Estimates for ideal, clean interfaces

| Formula | Method | Work of separation W_sep [J m-2] |
|---|---|---|
| NaAlF₄(010) (Cmcm)/RbLaO₂(10-14) (R-3m) interface | ML-predicted r²SCAN+rVV10 | 0.57 |
| Fm-3m ScAs(100) on Fd-3m PrPt2(100) | ML-predicted r²SCAN+rVV10 | 2.16 |